Estimated by a model fitted to DFT

| formula | space group | case | method | remark | result |
|---|---|---|---|---|---|
| wurtzite ZnO | - | first-neighbour pair formed by one Na atom in place of a host Zn atom and Ti on the Zn sublattice | ML-HSE06 | - | binding energy (Fermi level at the conduction band's bottom) 0.87 eV |
| Hf0.5Zr0.5O2 in hafnia's polar orthorhombic form, with Hf and Zr in alternate (001) planes | - | Se substituting for O immediately neighbouring an interstitial C atom | ML-predicted HSE06 | - | binding energy with the Fermi level at the conduction band's bottom 0.43 eV |
| ceria (CeO2) | - | nearest-neighbor pair of a V_O vacancy and Al replacing a Ce atom | surrogate HSE06 | - | charge-conserving binding energy for Al_Ce(0) + v_O(+2) → Al_Ce–v_O(+2) 0.82 eV |
| AlAs | - | Cl substituting As and migrating via a As vacancy [-1], zinc-blende | ML-estimated r2SCAN | - | long-range migration barrier 2.72 eV |
| wurtzite BeO | - | Cl_i-Li_i complex | ML-HSE06 | - | pair binding energy for a Fermi level at mid-gap 0.1 eV |
| wurtzite GaN | - | nearest-neighbor pair of interstitial O and a F_N substitution | ML-predicted HSE06 | - | binding energy (Fermi level at the conduction band's bottom) 3.28 eV |
| monoclinic HfO2 | P21/c | Fe atom occupying a Hf site paired with interstitial N | ML-estimated HSE06 | shallow levels aren't counted | -1/-2 ionization level above the VBM 3.24 eV |
| beta-Ga2O3 | C2/m | nearest-neighbor pair of Si on the O site and substitutional N on the O sublattice | ML-HSE06 | shallow levels aren't counted | +1/-1 ionization level above the VBM 3.07 eV |
| hafnon, HfSiO4 | - | As on Hf's site next to La on Si's site | ML-HSE06 | shallow levels aren't counted | transition level above valence band (+2/+1) 0.68 eV |
| zinc-blende InP | - | nearest-neighbour pair of the Si_In substitutional defect and the Mo_In substitutional defect | estimated HSE06 | - | binding energy (positive if they attract) (Fermi level at mid-gap) -0.2 eV |
| wurtzite AlN | P63mc | substitutional S on the N site as a nearest neighbour of one Fe atom in an interstitial position | ML-predicted HSE06 | shallow levels aren't counted | (+2/+1) level measured from the valence band maximum 2.61 eV |
| argutite (GeO2) | - | extra N atom between lattice sites adjacent to a single Sn atom replacing Ge | ML-HSE06 | - | energy gain upon Sn_Ge(0) + N_i(+3) → Sn_Ge–N_i(+3) 0.16 eV |
| beta-Si3N4 | P63/m | Al_Si-O_i pair | estimated HSE06 | shallow levels aren't counted | (-1/-3) level measured from the valence band maximum 3.07 eV |
| monoclinic ZrO2 | - | Ag_Zr-Sr_Zr complex | ML-HSE06 | shallow levels aren't counted | ε(0/-1) − E_V 0.8 eV |
| SrTiO3 | - | N atom at an interstitial site, q = -3, tetragonal | ML-r2SCAN | - | migration energy 1.64 eV |
| cubic In2O3 | - | one O atom in an interstitial position in the first coordination shell of substitutional S on the O site | ML-HSE06 | shallow levels aren't counted | transition level above valence band (+2/0) 2.06 eV |
| cubic Sc2O3 | Ia-3 | C_O substitution paired with a hydrogen atom at an interstitial site | ML-predicted HSE06 | - | charge-conserving binding energy for C_O(-2) + H_i(-1) → C_O–H_i(-3) -0.39 eV |
| InGaZnO4 | P2/m | 1NN complex of the S-on-O substitution with one P atom in place of a host Ga atom, an ordered alloy | estimated HSE06 | shallow levels aren't counted | depth of the +4/+2 level below the CBM 2.49 eV |
| cubic Y2O3 | - | S-on-O substitution in the first coordination shell of one O atom in an interstitial position | ML-HSE06 | - | binding energy of the pair in charge state 0 2.36 eV |
| θ-Al2O3 | C2/m | Hf on Al's site next to Ta on Al's site | ML-estimated HSE06 | - | energy gain upon Hf_Al(+1) + Ta_Al(0) → Hf_Al–Ta_Al(+1) 0.66 eV |
| 2H-WSe2 | P63/mmc | vacancy left by a missing W atom in the first coordination shell of a single Al atom replacing W | ML-HSE06 | - | stabilization energy of the pair in Al_W(-2) + v_W(-1) → Al_W–v_W(-3) 0.54 eV |
| silicon | - | Au interstitial in the -1 charge state | ML-HSE06 | - | migration barrier 0.73 eV |
| α-Ge | - | Mo_Ge-V_Ge pair | estimated HSE06 | - | binding energy (positive if they attract) (Fermi level at the valence band's top) 1.61 eV |
| rhombohedral LaAlO3 | R-3c | substitutional As on the Al site paired with a single Cl interstitial at nearest-neighbour distance | ML-estimated HSE06 | shallow levels aren't counted | +3/+2 level relative to the VBM 1.73 eV |
| 4H-SiC | P63mc | complex of interstitial Ni and substitutional Si on the C site at nearest-neighbour separation | surrogate HSE06 | - | fixed-charge binding energy (q = -1) 0.48 eV |
| rock-salt MgO | - | O-site P with an adjacent O vacancy [-1] | estimated HSE06 | - | migration barrier 4.99 eV |
| zinc-blende ZnS | F-43m | single N atom replacing S directly beside the Na_Zn substitutional defect | surrogate HSE06 | - | binding energy associated with N_S(+1) + Na_Zn(-1) → N_S–Na_Zn(0) 1.26 eV |
| rhombohedral YOF | - | S interstitial, q = +2 | ML-predicted r2SCAN | - | migration barrier 1.43 eV |
| SnO2 | - | Hf interstitial, q = +3, rutile | ML-predicted r2SCAN | - | migration barrier 1.37 eV |
| NiSi2 | Fm-3m | Sn migration by the vacancy mechanism, fluorite-type, on Si's site, paired with a vacancy of Si | ML-r2SCAN | - | kinetic barrier to long-range diffusion 1.81 eV |
| cubic BN | - | nearest-neighbor pair of a S_N substitution and F substituting for N | estimated HSE06 | shallow levels aren't counted | +3/+2 level below the conduction band minimum 3.3 eV |
| zinc-blende GaAs | - | nearest-neighbor pair of Ti at a Ga site and Sn at a Ga site | surrogate HSE06 | - | pair binding energy (Sn_Ga(+1) + Ti_Ga(0) → Sn_Ga–Ti_Ga(+1)) 0.01 eV |